Rough figures, taken from calculations and perturbed at random.

Density functional theory with approximate HSE06 hybrid DFT puts the complex binding energy (isolated defects minus complex) for neutral defects for B on Ge's site next to P on Ge's site in zinc-blende SiGe (F-43m, an ordered alloy) at 1.78 eV.
In approximate r²SCAN with hybrid band edges, the hole barrier height associated with Al0.5Hf0.5O1.5N0.17 on a GaP substrate (remark: a learned potential made the glass; this method failed its lab check) is about 1.9 eV.
The approximate PBE0 number for the transition level (0/2-) above Ev of P on Si's site next to interstitial H in HfSiO4 (I41/amd) is 6.47 eV.
Using approximate HSE06 hybrid DFT, we find that the dopant energy at the interface relative to that in bulk Al0.25Ga0.75As for C in place of As at the interface of Al0.25Ga0.75As on GaAs(001) (1.56×10¹⁴ per cm²) is -0.1 eV.
The value we adopt for the approximate HSE06 hybrid DFT complex binding energy (isolated defects minus complex) for (Ge_Si–V_Si)′′ from Ge_Si^× + V_Si′′ of Ge on Si's site next to a vacancy of Si in β-Si3N4 (P63/m) (remark: Ge_Si–v_Si can rearrange into a lower defect; v_Si can rearrange into a lower defect) is 0.46 eV.
Method: approximate HSE06 hybrid DFT; property: donor level (+/0) above Ev; structure: substitutional tin on the gallium site neighboring a fluorine interstitial defect in wurtzite gallium nitride; value: about 0.15 eV.
The Em (3D, upper bound) obtained with approximate r2SCAN meta-GGA for oxygen-vacancy-assisted migration of oxygen-site nitrogen in YAG (Y3Al5O12) (Ia-3d, cubic, garnet, 1- charge state) (remark: At the highest saddle the closed shell isn't the lowest electronic state) is 3.58 eV.
Next is Sb substituting for Ge or Si at the interface of Ge grown on Si0.25Ge0.75(001) (1.59×10¹⁴ atoms/cm²) (remark: the alloy is an ordered stand-in), where approximate HSE06 hybrid DFT puts the dopant energy at the interface relative to that in bulk Si0.25Ge0.75 at -0.01 eV.
The approximate HSE06 with spin–orbit coupling functional places the conduction band offset (second layer relative to the first layer) for the InxAl1−xSb (x = 0.875)–In0.9375Ga0.0625As0.1875Sb0.8125 heterointerface (substrate: In0.5625Ga0.4375Sb(001)) (remark: a layer has next to no gap) at -0.41 eV.
Here the dopant energy at the interface relative to that in bulk Si0.25Ge0.75 for S substituting for Ge or Si at the interface of Ge grown on Si0.25Ge0.75(001) (1.59×10¹⁴ atoms/cm²) (remark: the alloy is an ordered stand-in) is given by approximate r2SCAN meta-GGA as 0.0 eV.
System: B for Si in plane 3 (site 4, with 4 Si as neighbours) at a contact of amorphous Ti0.50Si0.50 on Si, sample 14; functional: approximate HSE06 with spin–orbit coupling; electron Schottky barrier shift ΔφBn: about 0.31 eV.
Using approximate r2SCAN meta-GGA, we find that the complex binding energy (isolated defects minus complex) for (C_Si–Ti_Si)^× from C_Si^× + Ti_Si^× for substitutional carbon on the silicon site neighboring substitutional titanium on the silicon site in beta-silicon nitride is 0.4 eV.
